Estimates for ideal, clean interfaces

Im-3m K(100) on Fm-3m Co(110) by ML-estimated r2SCAN+rVV10 → work of separation 1.09 J/m²
orthorhombic YGe3(010) on top of monoclinic CuAl(10-1) by ML-estimated r2SCAN+rVV10 → work of separation 2.55 J/m²
Pd(001) on Ta2O5(111) (B-type pentoxide structure) by ML-estimated r2SCAN+rVV10 (remark: this method failed a lab check: a work of adhesion's change between two substrates) → work of separation 1.11 J/m²
tetragonal ZrSiSe(001) on top of mullite-type Bi2Al4O9(001) by ML-estimated r2SCAN+rVV10 (remark: this method failed a lab check: work of separation) → work of separation 0.28 J/m²
cubic Cu3TaSe4(100) on top of orthorhombic ZnSb(100) by ML-estimated r2SCAN+rVV10 → work of separation 0.53 J/m²
trigonal PtSe2(0001) on top of orthorhombic YGe3(010) by ML-estimated r2SCAN+rVV10 → work of separation 1.76 J/m²
cubic SrHg(111) on top of hexagonal Ti2GaC(0001) by ML-estimated r2SCAN+rVV10 → work of separation 2.25 J/m²
hexagonal Zr5Al3C(0001) on top of hexagonal Hf(0001) by ML-estimated r2SCAN+rVV10 → work of separation 3.89 J/m²
L10 MnPt(101) on top of tetragonal Sn(101) by ML-estimated r2SCAN+rVV10 → work of separation 2.1 J/m²
Au(111) deposited on TiB(210) by ML-estimated r2SCAN+rVV10 (remark: this method has passed no lab check, and failed one on pairs that react) → work of separation 2.88 J/m²
layered LiNbO2(0001) on top of cubic NaBr(100) by ML-estimated r2SCAN+rVV10 → work of separation 0.49 J/m²
cubic CaF2(111) on top of rhombohedral MgPSe3(0001) by ML-estimated r2SCAN+rVV10 → work of separation 0.32 J/m²
orthorhombic YSi(001) on top of hexagonal Sc5Ge3(10-10) by ML-estimated r2SCAN+rVV10 → work of separation 2.17 J/m²
CsCl-type LiTl(110) on top of monoclinic Ti8Se3(001) by ML-estimated r2SCAN+rVV10 → work of separation 1.69 J/m²
cubic NiMnSb(100) on top of orthorhombic Y3Ge4(001) by ML-estimated r2SCAN+rVV10 → work of separation 2.59 J/m²
Chevrel-phase Mo3Te4(10-11) on top of cubic CaTe(100) by ML-estimated r2SCAN+rVV10 (remark: this method failed a lab check: work of separation) → work of separation 0.4 J/m²
perovskite Ti3AlN(110) on top of tetragonal Mo5Si3(110) by ML-estimated r2SCAN+rVV10 → work of separation 4.26 J/m²
monoclinic Pd5B2(100) on top of L21 Co2MnGe(110) by ML-estimated r2SCAN+rVV10 → work of separation 3.27 J/m²
Cmcm ScSi(010) on Im-3m Cr(100) by ML-estimated r2SCAN+rVV10 → work of separation 2.31 J/m²
Fd-3m HfMo2(110) on Pm-3m Sr3SnO(100) by ML-estimated r2SCAN+rVV10 → work of separation 2.14 J/m²
rhombohedral Y2C(10-14) on top of cubic SrF2(111) by ML-estimated r2SCAN+rVV10 (remark: this method failed a lab check: work of separation) → work of separation 0.75 J/m²
cubic LuMg(100) on top of orthorhombic Ag2BaSnSe4(001) by ML-estimated r2SCAN+rVV10 (remark: this method failed a lab check: work of separation) → work of separation 3.19 J/m²
Fm-3m TiN(100) on P21/c XeF3(11-1) by ML-estimated r2SCAN+rVV10 (remark: this method failed a lab check: work of separation) → work of separation 5.21 J/m²
Ru(0001) deposited on zinc blende-type BN(110) by ML-estimated r2SCAN+rVV10 (remark: this method failed its lab check) → work of separation 2.07 J/m²